| Crystal | Space group | Functional | Shear modulus μ [GPa] |
|---|---|---|---|
| Al$_{6}$Ca$_{4}$O$_{12}$Te | I$\bar{4}$3m, cubic | ML-r2SCAN | 30.2 |
| Ga$_{2}$Ag$_{5}$ | C2/c, monoclinic | ML-r2SCAN | 24.1 |
| HoTb$_{3}$O$_{6}$ | R$\bar{3}$, rhombohedral | ML-r2SCAN | 63 |
| Pt$_{2}$HfCa | P4/mmm, tetragonal | ML-r2SCAN | 43.4 |